# Properties predicted by machine learning for materials that may not exist

Crystal  Space group  System  Method  Remark  Result
BMg3N3  I-4m2  -  ML-HSE06  -  estimated band gap 1.90 eV
Ca6Ag2P  P21/c  -  ML-r2SCAN  -  plasma energy in r2SCAN 2.14 eV
BaMo2O8Sr  P-1  -  ML-r²SCAN+U  without LO-TO splitting  highest zone-center phonon 928 cm-1
GeO3Zn  R-3  Al_Zn defect, at the allowed chemical potentials that minimize its formation energy  ML-r²SCAN with HSE06 band edges  further charges may be stable  formation energy with Fermi level in mid gap -0.56 eV
Ca4Tb3CuGe2  Cmmm  (201) surface  ML-r2SCAN  -  surface energy 0.77 J/m2
amorphous Si71Al13Y8B8 oxide  -  -  ML-r²SCAN with HSE06's shift  a learned potential made the glass; this method failed a lab check  estimated Tauc gap 6.81 eV
(112)-oriented AsB4Nb3O16 surface  P-4m2  -  ML-r2SCAN  -  surface energy 0.77 J/m2
TaZnCu8AgIr  C2/m  -  ML-r2SCAN  -  bulk modulus 171 GPa
ZnSiF6  R-3  Si and Zn on each other's sites, charge: 0  ML-r²SCAN+U  -  energy to exchange two nearby atoms 3.77 eV
rhombohedral AlF3(10-14) on cubic Li2Se(110)  -  -  ML-r²SCAN+rVV10 with HSE06 band edges  -  valence offset (film less substrate) -6.06 eV
Pd9Sc2Sr3Ti2  P-1  -  ML-r2SCAN  -  bulk modulus 80 GPa
amorphous Ge26As22Te32Se20  -  -  ML-r²SCAN+rVV10  a learned potential made the glass  Young's modulus 21.6 GPa
CaGa2O6Te  C2/c  -  ML-r2SCAN  without LO-TO splitting  highest zone-center phonon 781 cm-1
non-crystalline (TeO2)0.67(ZrO2)0.33  -  -  ML-r²SCAN with HSE06's shift  a learned potential made the glass; this method failed a lab check  estimated Tauc gap 3.74 eV
(110)-oriented FI2La surface  I4/m  -  ML-r2SCAN  -  ionization potential 6.73 eV
Ti2Ni3Zn  P-3m1  -  ML-r2SCAN  -  formation energy -0.39 eV/atom